Predictions of a model fitted to DFT:

We ran ML-HSE06 on a cubic La2BaO4(110) slab (space group Fd-3m, cubic) (from the bulk band edges) and found that its ionization potential (IP) is 4.4 eV. When a monoclinic TiCrCuO4(31-1) slab (space group P2/m, monoclinic) (from the bulk band edges) is calculated with ML-HSE06, the ionization potential (IP) is 5.8 eV. When the (10-1) surface of Ag2Te4O11 (space group P-1) (from the bulk band edges) is calculated with ML-HSE06, the ionization potential (IP) is 6.6 eV. When a rhombohedral KSbTe2(0001) slab (space group R-3m, rhombohedral) (from the bulk band edges) is calculated with ML-HSE06, the ionization potential (IP) is 2.5 eV. When a monoclinic MgCa2Sb2(11-1) slab (space group P2_1/c, monoclinic) (from the bulk band edges) is calculated with ML-r2SCAN+rVV10, the ionization potential (IP) is 3.8 eV. When a tetragonal HfBa3O5(110) slab (space group P4/mmm, tetragonal) (from the bulk band edges) is calculated with ML-HSE06, the ionization potential (IP) is 4.4 eV. When an orthorhombic Hg2CuBa2Te3S18(131) slab (space group Cmmm, orthorhombic) (from the bulk band edges) is calculated with ML-HSE06, the ionization potential (IP) is 5.6 eV. We ran ML-r2SCAN on the (10-17) surface of YInN2 (space group R-3m) (from the bulk band edges) and found that its ionization potential (IP) is 4.1 eV. We ran ML-r2SCAN on the (100) surface of RbGeSb3SeO8 (space group C2) (from the bulk band edges) and found that its ionization potential (IP) is 5.7 eV. When an orthorhombic CuYSrTe3(100) slab (space group Cmcm, orthorhombic) (from the bulk band edges) is calculated with ML-r2SCAN+rVV10, the ionization potential (IP) is 4.6 eV. When a monoclinic TiKRb3O4(001) slab (space group P2_1/c, monoclinic) (from the bulk band edges) is calculated with ML-HSE06, the ionization potential (IP) is 4.0 eV. When a tetragonal Zr6BiGdO16(100) slab (space group I-4m2, tetragonal) (from the bulk band edges) is calculated with ML-HSE06, the ionization potential (IP) is 6.9 eV. When an orthorhombic Ga12Be5Ba5O28(201) slab (space group P2_12_12_1, orthorhombic) (from the bulk band edges) is calculated with ML-HSE06, the ionization potential (IP) is 7.0 eV. We ran ML-r2SCAN on an orthorhombic NiFe2O4(001) slab (space group Cmce, orthorhombic) (from the bulk band edges) and found that its ionization potential (IP) is 6.0 eV. We ran ML-r2SCAN on the (401) surface of CoCr2Se4 (space group C2/m) (from the bulk band edges) and found that its ionization potential (IP) is 5.4 eV. When the (10-13) surface of Ca3(BO3)As (space group P63/mmc) (from the bulk band edges) is calculated with ML-HSE06, the ionization potential (IP) is 3.9 eV. When the (001) surface of Fr2PuBr6 (space group Pca21) (from the bulk band edges) is calculated with ML-HSE06, the ionization potential (IP) is 7.0 eV. When a monoclinic CrB2F8(130) slab (space group C2/m, monoclinic) (from the bulk band edges) is calculated with ML-r2SCAN+U, the ionization potential (IP) is 6.9 eV. We ran ML-r2SCAN on an orthorhombic CrRb2S3O(001) slab (space group Pnma, orthorhombic) (from the bulk band edges) and found that its ionization potential (IP) is 4.9 eV. We ran ML-HSE06 on a monoclinic FeMnBaP3O11(001) slab (space group P2/m, monoclinic) (from the bulk band edges) and found that its ionization potential (IP) is 7.6 eV. We ran ML-r2SCAN+rVV10 on the (100) surface of Y2Se3 (space group Pnma) (from the bulk band edges) and found that its ionization potential (IP) is 5.8 eV. We ran ML-HSE06 on a monoclinic GaLiI3(101) slab (space group P2_1/m, monoclinic) (from the bulk band edges) and found that its ionization potential (IP) is 6.6 eV. We ran ML-r2SCAN on a tetragonal Zr3HfO8(001) slab (space group P-42m, tetragonal) (from the bulk band edges) and found that its ionization potential (IP) is 8.3 eV. When the (10-10) surface of LaAgS2O8 (space group R-3) (from the bulk band edges) is calculated with ML-r2SCAN, the ionization potential (IP) is 7.4 eV. When the (100) surface of HoCrO3 (space group Pnma) (from the bulk band edges) is calculated with ML-HSE06 (remark: 4f levels left out), the ionization potential (IP) is 6.4 eV. When an orthorhombic LiK3P2O7(101) slab (space group C222_1, orthorhombic) (from the bulk band edges) is calculated with ML-HSE06, the ionization potential (IP) is 6.4 eV. We ran ML-HSE06 on a cubic SnMn3Mg8Te4O24(111) slab (space group Fm-3m, cubic) (from the bulk band edges) and found that its ionization potential (IP) is 6.1 eV. We ran ML-r2SCAN on a trigonal Ta2SrCa3O9(01-12) slab (space group P-3m1, trigonal) (from the bulk band edges) and found that its ionization potential (IP) is 5.8 eV. When a monoclinic Al2MgO4(010) slab (space group P2/c, monoclinic) (from the bulk band edges) is calculated with ML-r2SCAN, the ionization potential (IP) is 6.7 eV. When a triclinic VBaSe4(101) slab (space group P-1, triclinic) (from the bulk band edges) is calculated with ML-r2SCAN, the ionization potential (IP) is 5.0 eV. When a rhombohedral C8H7IO(0001) slab (space group R-3m, rhombohedral) (from the bulk band edges) is calculated with ML-HSE06, the ionization potential (IP) is 5.7 eV. When the (100) surface of Cd2Ga6S11 (space group C2) (from the bulk band edges) is calculated with ML-r2SCAN+rVV10, the ionization potential (IP) is 6.9 eV.